Estimates from a network trained on simulations for materials that may not exist:

Q: What does ML-r²SCAN give for ScHfGe4 (#38)?
A: The bulk modulus is 103 GPa.

Task: estimate the ML-r²SCAN result for TlY7Te7 (#123).
Answer: bulk modulus 61 GPa

Task: estimate the ML-r2SCAN+rVV10 result for Er2CuAl (#123).
Answer: bulk modulus 77 GPa

Task: estimate the ML-r2SCAN+U result for Ca15NiCu8Nb8O48 (#1).
Answer: bulk modulus 151 GPa

Task: estimate the ML-r²SCAN result for Zn2GeO3 (#33).
Answer: bulk modulus 57 GPa

Task: estimate the ML-r²SCAN result for Co2P (#6).
Answer: bulk modulus 216 GPa

Q: What does ML-r2SCAN+rVV10 give for SrHgO2 (#193)?
A: The bulk modulus is 65 GPa.

Task: estimate the ML-r²SCAN result for Si15As11 (#10).
Answer: bulk modulus 25 GPa

Task: estimate the ML-r2SCAN+rVV10 result for Sn2Se (#194).
Answer: bulk modulus 45 GPa

Task: estimate the ML-r2SCAN+rVV10 result for AgHg2HoTe4 (#80).
Answer: bulk modulus 44 GPa

Task: estimate the ML-r²SCAN result for MgNi7GeAs3P4 (#6).
Answer: bulk modulus 140 GPa

Task: estimate the ML-r2SCAN+rVV10 result for Pb3S (#193).
Answer: bulk modulus 47 GPa